{"formula": "rubidium silver chloride RbAgCl2", "sg": "P21/c, monoclinic", "xc": "ML-r2SCAN+rVV10", "remark": "without LO-TO splitting", "highest zone-center phonon frequency [cm⁻¹]": 221}
{"formula": "Cr (elemental chromium)", "sg": "P4132, cubic", "case": "dilute-limit Sc incorporation", "xc": "ML-r2SCAN meta-GGA", "heat of solution from its element [eV]": 1.33}
{"formula": "indium lutetium oxide InLuO3", "sg": "P63cm, hexagonal", "xc": "ML-r2SCAN meta-GGA", "mean lattice thermal conductivity with one isotope of each element at 300 K by the Boltzmann equation in r2SCAN [W/(m K)]": 10.5}
{"formula": "SnSrGe3O9", "sg": "P-6c2, hexagonal", "case": "T = 300 K", "xc": "ML-r2SCAN meta-GGA", "isotopically pure lattice thermal conductivity [W/(m K)]": 2.61}
{"formula": "amorphous As40In15Se45", "xc": "ML-r2SCAN+rVV10", "remark": "a learned potential made the glass", "Young's modulus [GPa]": 24.1}
{"formula": "LiReO4 (lithium rhenate(VII))", "sg": "I41/a, tetragonal", "case": "H_{i}", "xc": "an ML model of the study of a defect (r2SCAN, against HSE06's band edges)", "remark": "further charges may be stable", "defect's formation energy in mid-gap, under the growth that favours it [eV]": 0.49}
{"formula": "germanium-tellurium-selenium glass (34 at.% Ge, 19 at.% Te and 47 at.% Se)", "xc": "ML-r2SCAN+D3", "remark": "a learned potential made the glass", "formation energy [eV/atom]": -0.10}
{"formula": "Ti host with N solute at T = 500 K", "xc": "ML-r2SCAN meta-GGA", "free energy of segregation to grain boundaries [eV]": -0.08}
{"formula": "NiF4", "sg": "C2/m", "xc": "ML-r2SCAN+U", "remark": "without LO-TO splitting", "highest zone-center phonon frequency [cm⁻¹]": 761}
{"formula": "P-62m TaN(10-10) on a P2/c InNbO4(110) substrate, fit 2", "xc": "ML-r2SCAN+rVV10 with HSE06 band edges", "remark": "this method failed a lab check", "electron barrier [eV]": 0.70}
{"formula": "Ba2LaBiO6", "sg": "C2/m", "case": "Ni on O's site", "xc": "ML-HSE06 hybrid DFT", "remark": "further charges may be stable", "transition level above valence band (0/-1) [eV]": 2.74}
{"formula": "H33C26SN9O5", "sg": "I4/m, tetragonal", "case": "O vacancy migration, ion charge: -2, path: the easiest", "xc": "ML-HSE06 on a learned potential's paths", "migration barrier [eV]": 1.30}
{"formula": "cadmium tin fluoride CdSnF6", "sg": "R-3, rhombohedral", "case": "Ru_{Cd}", "xc": "ML-r2SCAN with HSE06 band edges", "remark": "further charges may be stable", "transition level above valence band (0/-1) [eV]": 6.09}
{"formula": "Si-Sr-Y-O glass (cation ratio Si:Sr:Y = 54:32:14)", "xc": "an ML model of a learned potential", "density [g/cm³]": 3.50}
{"formula": "PdGa on a Si(110) substrate, with interfacial Mg", "xc": "ML-r2SCAN with HSE06 band edges", "remark": "this method failed a lab check", "electron barrier [eV]": 0.58}
{"formula": "intermetallic MoGaY", "sg": "Cmcm, orthorhombic", "xc": "ML-r2SCAN meta-GGA", "shear modulus [GPa]": 58}
{"formula": "rubidium bismuth osmium oxide Rb3Bi6OsO20", "sg": "R3, rhombohedral", "xc": "ML-r2SCAN meta-GGA", "bulk modulus [GPa]": 65}
{"formula": "(1 0 2) Al4GeP2Te surface", "sg": "I-42m, tetragonal", "xc": "ML-r2SCAN+rVV10", "ionization potential [eV]": 5.30}
{"formula": "rubidium scandium telluride RbScTe2", "sg": "R-3m, rhombohedral", "xc": "ML-HSE06 hybrid DFT", "estimated band gap [eV]": 1.54}
{"formula": "chromium gallium oxide Cr4Ga4O11", "sg": "P1, triclinic", "xc": "ML-r2SCAN meta-GGA", "electronic permittivity by r2SCAN": 5.21}
{"formula": "AuHg7SnIn33Se26", "sg": "I4mm, tetragonal", "xc": "ML-r2SCAN+rVV10", "plasma frequency [eV]": 1.38}
{"formula": "LaCo2Cu4PPd3", "sg": "Pmmn, orthorhombic", "xc": "ML-r2SCAN meta-GGA", "plasma frequency [eV]": 2.80}
{"formula": "barium chromium oxide Ba2CrO5", "sg": "C2/m, monoclinic", "case": "Rb_{Ba}", "xc": "an ML model of the study of a defect (r2SCAN, against HSE06's band edges)", "remark": "further charges may be stable", "defect's formation energy in mid-gap, under the growth that favours it [eV]": 0.75}
{"formula": "P63/mmc V2AlC(0001)/F-43m GaAs(111)B, fit 2", "xc": "ML-r2SCAN+rVV10", "remark": "this method failed a lab check", "work of separation [J/m²]": 3.69}